A neutral missing O atom (VO) in CrCaO4 [I41md] (O-rich chemical potentials) was studied in ML-DFT (r2SCAN), where its formation energy equals 1.77 eV.

Within ML-DFT (r2SCAN), a neutral O vacancy in KNH2SeO3 [P21/c] (O-rich) is found to have a formation energy of 1.18 eV.

Within ML-r²SCAN+rVV10, a neutral Te vacancy in LiCd4SbTe3 [R3m] (Te-rich) is found to have a formation energy of 2.68 eV.

A neutral missing Bi atom (VBi) in Bi2O2Te [I4/mmm] (Bi-rich chemical potentials) was studied in ML-r²SCAN+rVV10, where its formation energy equals 2.06 eV.

Within ML-r²SCAN+rVV10, a neutral missing Bi atom (VBi) in ScBi3O6 [R-3] (Bi-rich chemical potentials) is found to have a formation energy of 4.79 eV.

A neutral Hf vacancy in ZrLaHf [Amm2] (Hf-rich) was studied in ML-DFT-PBEsol, where its formation energy equals 2.06 eV.

A neutral missing Ru atom (VRu) in Ru5CoMn6 [Immm] (Ru-rich chemical potentials) was studied in ML-DFT (r2SCAN), where its formation energy equals 1.90 eV.

Within ML-DFT (r2SCAN), a neutral missing Au atom (VAu) in Sc4Au3AgO8 [P2/m] (Au-rich chemical potentials) is found to have a formation energy of 0.89 eV.

A neutral missing Se atom (VSe) in Cd3Nd2Ba4Se10 [Cmc21] (Se-rich chemical potentials) was studied in ML-r²SCAN+rVV10, where its formation energy equals 2.79 eV.

A neutral Se vacancy in PtGeSe3 [C2/m] (Se-rich) was studied in ML-r²SCAN+rVV10, where its formation energy equals 1.84 eV.

A neutral S vacancy in RbSr2AsS [P4/nmm] (S-rich) was studied in ML-r²SCAN+rVV10, where its formation energy equals 5.21 eV.

Within ML-r²SCAN+rVV10, a neutral missing Te atom (VTe) in NiCuCaTe3 [P4/n] (Te-rich chemical potentials) is found to have a formation energy of 1.60 eV.

Within ML-r²SCAN+rVV10, a neutral Ba vacancy in Ba4PdSe3 [P-6m2] (Ba-rich) is found to have a formation energy of 4.05 eV.

A neutral missing Sb atom (VSb) in SiNbSb2 [R-3m] (Sb-rich chemical potentials) was studied in ML-DFT-PBEsol, where its formation energy equals 1.72 eV.

A neutral Se vacancy in Cs2YSe2 [Cmc21] (Se-rich) was studied in ML-r²SCAN+rVV10, where its formation energy equals 4.82 eV.

Within ML-DFT (r2SCAN), a neutral missing Ag atom (VAg) in Zn2AgZr5 [P42/mcm] (Ag-rich chemical potentials) is found to have a formation energy of 1.42 eV.

Within ML-DFT (r2SCAN), a neutral missing O atom (VO) in HfCa6O8 [C2/m] (O-rich chemical potentials) is found to have a formation energy of 7.23 eV.

A neutral missing Sc atom (VSc) in Sc3YO6 [P21/m] (Sc-rich chemical potentials) was studied in ML-DFT (r2SCAN), where its formation energy equals 12.91 eV.

A neutral missing Rh atom (Va(Rh)) in V2SiRh [P63/mmc] (Rh-rich chemical potentials) was studied in ML-r²SCANh, where its formation energy equals 2.75 eV.

Within ML-r²SCAN+rVV10, a neutral missing Ag atom (VAg) in SnAg2TeO2 [Cmc21] (Ag-rich chemical potentials) is found to have a formation energy of 0.44 eV.

A neutral missing O atom (Va(O)) in V2Mg4O9 [Ibam] (O-rich chemical potentials) was studied in ML-hybrid DFT (HSE06), where its formation energy equals 4.45 eV.

A neutral Sc vacancy in Mo2ScS2 [P21/m] (Sc-rich) was studied in ML-DFT (r2SCAN), where its formation energy equals 3.11 eV.

A neutral O vacancy in Zr10Mo4N4O13 [C2/c] (O-rich) was studied in ML-DFT (r2SCAN), where its formation energy equals 5.17 eV.

Within ML-DFT (r2SCAN), a neutral missing N atom (VN) in Zr5MgTh2N10 [Cmc21] (N-rich chemical potentials) is found to have a formation energy of 2.02 eV.